Learned estimates of DFT results for possibly hypothetical materials (not calculations)

compound, space group, system, method, remark, result
Bi4CuScTb5, "P4/n, tetragonal", -, ML-r2SCAN meta-GGA, -, room-temperature resistivity 83 μΩ·cm
amorphous SiO2–HfO2 dielectric stack incorporating a layer of Tc–Mg–O with cation fractions of 75% Tc and 25% Mg, -, -, ML-r2SCAN meta-GGA, a learned potential made the glass; this method failed a lab check; the HfO2 is largely crystalline, shift in threshold voltage -0.256 V
Nd4Ga2O9, P21/c, -, ML-G0W0 with spin-orbit coupling, 4f levels left out, estimated energy gap 5.78 eV
"junction between potassium tantalate and strontium stannate, strained to KNbO3 (001)", -, -, an ML model of a dielectric-dependent hybrid+SOC, this method failed a lab check, valence-band edge of the first layer above that of the second layer 0.46 eV
Ru2B3 on AlGaN2(10-10), -, -, ML-r2SCAN with HSE06 band edges, this method failed a lab check, Schottky barrier to the conduction band 1.69 eV
hexagonal cobalt (10-11)/tetragonal CdZnTe2 (100) [zincblende (110)], -, -, ML-r2SCAN+rVV10 with HSE06 band edges, this method failed a lab check, Schottky barrier to the conduction band 0.40 eV
Nb2CrMn, Fm-3m, -, ML-HSE06 hybrid DFT, -, estimated energy gap 0.00 eV
Mo2WTe2Se4, "P3m1, trigonal", -, ML-r2SCAN+rVV10, -, compression modulus 46.0 GPa
lithium arsenide, "P63/mmc, hexagonal", -, ML-r2SCAN meta-GGA, without LO-TO splitting, highest optical phonon frequency at Γ 460 1/cm
monolayer WSi2N4 contacted by purple plague (111), -, -, ML-r2SCAN+rVV10 with HSE06 band edges, this method failed a lab check, Schottky barrier to the conduction band 0.97 eV
VHClBr, "R3m, rhombohedral", -, ML-HSE06 hybrid DFT, -, estimated energy gap 3.05 eV
SnTlRbTeS2, "Cc, monoclinic", -, ML-r2SCAN meta-GGA, without LO-TO splitting, highest optical phonon frequency at Γ 335 1/cm
monolayer bismuth oxybromide contacted by nickel (100), -, -, ML-r2SCAN+rVV10 with HSE06 band edges, this method failed a lab check, Schottky barrier to the conduction band -0.50 eV
amorphous Hf64Al23Si13 oxide, -, -, ML-r2SCAN meta-GGA, a learned potential made the glass, ε_s 14.3
NbSi2 on In2AsP(001), -, -, ML-r2SCAN meta-GGA, -, energy per unit interface area 1.34 J m-2
WC-type zirconium monotelluride (10-11)/tetragonal Cu2HgGeS4 (110), -, -, ML-r2SCAN+rVV10 with HSE06 band edges, this method failed a lab check, Schottky barrier to the conduction band 0.38 eV
Ba2YAs3, P-4m2, -, ML-r2SCAN meta-GGA, -, compression modulus 40.9 GPa
LaNiLiO3, "P21/c, monoclinic", -, ML-PBE0, -, estimated energy gap 4.70 eV
KNa2NiO2, I4/mmm, -, ML-r2SCAN meta-GGA, without LO-TO splitting, highest optical phonon frequency at Γ 694 1/cm
potassium tantalate, "C2/m, monoclinic", O_i, ML-r2SCAN with HSE06 band edges, further charges may be stable, donor level (1+/0) above E_v 1.29 eV
Nb3TaNa4O12, "R3, rhombohedral", "N_O, in the growth that favours it most", ML-r2SCAN with HSE06 band edges, further charges may be stable, energy of defect formation with the Fermi level at the gap centre 2.24 eV
"a-Al2O3–crystalline RuTaN2 interface, interfacial oxygen 4.5 nm⁻²", -, -, ML-r2SCAN meta-GGA, a learned potential made the glass; this method failed a lab check, effective work function of the metal on the dielectric 5.14 eV
AgPd3Ba2, "R-3m, rhombohedral", -, ML-r2SCAN meta-GGA, -, estimated energy gap 0.00 eV
Sc6GePo3S2, C2/m, -, ML-HSE06 hybrid DFT, -, estimated energy gap 0.00 eV